Machine-learning estimates, not calculations

surrogate HSE run on HfO2 in Pca21, interstitial Be next to interstitial Na finished: binding energy (positive means attraction) for Beᵢ[0] + Naᵢ[+] -> (Beᵢ-Naᵢ)[+] = 0.21 eV
ML-predicted HSE run on monoclinic zirconium oxide, (Feᵢ + Re_Zr) complex (remark: shallow levels aren't counted) finished: trap level E_t − E_v (2-/3-) = 5.03 eV
ML-estimated HSE run on bixbyite indium sesquioxide in Ia3̄, #206, (Hᵢ + Na_In) complex finished: binding energy (positive means attraction) for neutral pair from neutral constituents = 2.88 eV
surrogate r²SCAN run on zinc-blende indium(III) phosphide, diffusion of interstitial I, q = +1 finished: migration barrier = 1.08 eV
ML-HSE run on w-aluminium nitride, (In_Al + Ga_Al) complex finished: binding energy (positive means attraction) for neutral pair from neutral constituents = -0.01 eV
ML-HSE run on BN in F-43m, interstitial Mn next to interstitial Na (remark: shallow levels aren't counted) finished: trap depth E_c − E_t (3+/2+) = 4.2 eV
estimated HSE run on rhombohedral lanthanum aluminum oxide, diffusion of interstitial Ni, q = 0 finished: migration barrier = 1.26 eV
ML-HSE run on Si₂N₂O (disilicon dinitride oxide) in Cmc2₁, #36, (Liᵢ + S_N) complex finished: binding energy (positive means attraction) for neutral pair from neutral constituents = 2.91 eV
surrogate r²SCAN run on rutile stannic oxide, diffusion of interstitial Pd, q = 0 finished: migration barrier = 0.35 eV
ML-r²SCAN run on ordered zinc-blende SiGe, diffusion of interstitial Pd, q = +1 finished: migration barrier = 0.37 eV
ML-predicted HSE run on C in Fd-3m, interstitial H next to interstitial K finished: binding energy (positive means attraction) for Fermi energy at the valence band edge = -0.56 eV
ML-predicted HSE run on alpha-Al2O3 in R-3c, Mg on Al's site next to interstitial C finished: binding energy (positive means attraction) for Mg_Al[-] + Cᵢ[2+] -> (Mg_Al-Cᵢ)[+] = 1.3 eV